These calculated values have been blurred a little, so none is exact

Within approximate HSE06, La at a site normally held by Hf as a nearest neighbour of a single Sr atom replacing Hf in HfZrO4 (space group Pc) (an ordered alloy) (remark: the host may rearrange around La_Hf–Sr_Hf(+1)) is found to have a transition level above valence band (+1/0) of 0.27 eV.